Machine-learning estimates for real and hypothetical materials (not simulated directly):

Cl6PtZn [C2] by ML-r2SCAN+rVV10 => effective mass of electrons 2.7 m₀
C5Cl11N [P2_1/c] by ML-r2SCAN+rVV10 => effective mass of electrons 5 m₀
CdCu2In2Se5 [P2_1/c] by ML-HSE06 with spin-orbit coupling where it matters, over all directions => effective mass of electrons 0.09 m₀
Br3CuK [P2_1/c] by ML-r2SCAN+rVV10 => effective mass of electrons 8 m₀
H4K2Mn3O12Ru4 [R-3m] by ML-r2SCAN+U => effective mass of electrons 5 m₀
Ag3Cs3I2 [R-3m] by ML-r2SCAN+rVV10 => effective mass of electrons 0.6 m₀
BiCa4O6 [R3] by ML-r2SCAN+rVV10 => effective mass of electrons 2.2 m₀
La4NiO8 [Cmmm] by ML-r2SCAN+U => effective mass of electrons 2.4 m₀
Bi2TeSBrCl [Pmm2] by ML-r2SCAN+rVV10 => effective mass of electrons 0.26 m₀
F11NaNiZr2 [P1] by ML-r2SCAN+U => effective mass of electrons 36 m₀
KMgGaF6 [Imma] by ML-r2SCAN => effective mass of electrons 0.6 m₀
Cs2F5NaOSi [I4mm] by ML-r2SCAN => effective mass of electrons 0.5 m₀